Estimated by a model fitted to DFT

ML-r2SCAN+rVV10 run on P6/mmm TiB2(10-12) on P-62m Pt2Ge(10-10) finished: work of interfacial separation = 4.13 J/m²
ML-r2SCAN+rVV10 run on orthorhombic Bi2O2S(021)/trigonal La2O2S(0001) interface finished: work of interfacial separation = 0.7 J/m²
ML-r2SCAN+rVV10 run on tetragonal Sr2Nb5O9(001)/zircon-type CaCrO4(101) interface (remark: this method failed a lab check: work of separation) finished: work of interfacial separation = 1.64 J/m²
ML-r2SCAN+rVV10 run on I4/mcm W2B(101) on C2/m Nb2Se(001) finished: work of interfacial separation = 2.54 J/m²